{"formula": "β-Ga₂O₃/β-Al₁.₅Ga₀.₅O₃, pseudomorphic on β-Al₀.₇₅Ga₁.₂₅O₃(001)", "xc": "an ML model of a dielectric-dependent hybrid+SOC", "remark": "this method failed a lab check", "CBM of β-Al₁.₅Ga₀.₅O₃ relative to β-Ga₂O₃ [eV]": 1.4}
{"formula": "PbHf₀.₂₅Ge₀.₇₅O₃/LaAlO₃, pseudomorphic on LaAlO₃(001)", "xc": "an ML model of a dielectric-dependent hybrid+SOC", "remark": "this method failed a lab check", "CBM of LaAlO₃ relative to PbHf₀.₂₅Ge₀.₇₅O₃ [eV]": 1.6}
{"formula": "PbHf₀.₅Ge₀.₅O₃/BiScO₃, pseudomorphic on SrGeO₃(001)", "xc": "an ML model of a dielectric-dependent hybrid+SOC", "remark": "this method failed a lab check", "CBM of BiScO₃ relative to PbHf₀.₅Ge₀.₅O₃ [eV]": 0.5}
{"formula": "Ba0.5Pb0.5SnO3/AgTaO3 on PbZr0.25Sn0.75O3(001)", "xc": "an ML model of a dielectric-dependent hybrid+SOC", "remark": "this method failed a lab check", "CBM of AgTaO₃ relative to Ba₀.₅Pb₀.₅SnO₃ [eV]": 0.6}
{"formula": "BaZr₀.₅Sn₀.₅O₃/CaZr₀.₅Ti₀.₅O₃, pseudomorphic on NdGaO₃(001)", "xc": "an ML model of a dielectric-dependent hybrid+SOC", "remark": "this method failed a lab check", "CBM of CaZr₀.₅Ti₀.₅O₃ relative to BaZr₀.₅Sn₀.₅O₃ [eV]": -1.6}
{"formula": "K₀.₅Ag₀.₅TaO₃/AgTaO₃, pseudomorphic on KTa₀.₂₅Nb₀.₇₅O₃(001)", "xc": "an ML model of a dielectric-dependent hybrid+SOC", "remark": "this method failed a lab check", "CBM of AgTaO₃ relative to K₀.₅Ag₀.₅TaO₃ [eV]": 0.1}
{"formula": "β-Al0.5In0.25Ga1.25O3/β-AlIn0.25Ga0.75O3 on β-Al0.25In0.25Ga1.5O3(001)", "xc": "an ML model of a dielectric-dependent hybrid+SOC", "remark": "this method failed a lab check", "CBM of β-AlIn₀.₂₅Ga₀.₇₅O₃ relative to β-Al₀.₅In₀.₂₅Ga₁.₂₅O₃ [eV]": 0.3}
{"formula": "β-Sc₀.₅Ga₁.₅O₃/β-Ga₂O₃, pseudomorphic on β-Al₀.₇₅Ga₁.₂₅O₃(010)", "xc": "an ML model of a dielectric-dependent hybrid+SOC", "remark": "this method failed a lab check", "CBM of β-Ga₂O₃ relative to β-Sc₀.₅Ga₁.₅O₃ [eV]": -0.6}
{"formula": "NaTa₀.₅Sb₀.₅O₃/KTaO₃, pseudomorphic on AgTa₀.₇₅Nb₀.₂₅O₃(001)", "xc": "an ML model of a dielectric-dependent hybrid+SOC", "remark": "this method failed a lab check", "CBM of KTaO₃ relative to NaTa₀.₅Sb₀.₅O₃ [eV]": -1.1}
{"formula": "Ba0.5Ca0.5TiO3/SrZr0.5Hf0.5O3 on Ba0.5Ca0.5TiO3(001)", "xc": "an ML model of a dielectric-dependent hybrid+SOC", "remark": "this method failed a lab check", "CBM of SrZr₀.₅Hf₀.₅O₃ relative to Ba₀.₅Ca₀.₅TiO₃ [eV]": 2.0}
{"formula": "β-Al₁.₂₅In₀.₅Ga₀.₂₅O₃/β-Al₀.₅Ga₁.₅O₃, pseudomorphic on β-Al₁.₂₅In₀.₅Ga₀.₂₅O₃(001)", "xc": "an ML model of a dielectric-dependent hybrid+SOC", "remark": "this method failed a lab check", "CBM of β-Al₀.₅Ga₁.₅O₃ relative to β-Al₁.₂₅In₀.₅Ga₀.₂₅O₃ [eV]": -0.1}
{"formula": "PbHfO3/PbZrO3 on LaScO3(001)", "xc": "an ML model of a dielectric-dependent hybrid+SOC", "remark": "this method failed a lab check", "CBM of PbZrO₃ relative to PbHfO₃ [eV]": 0.0}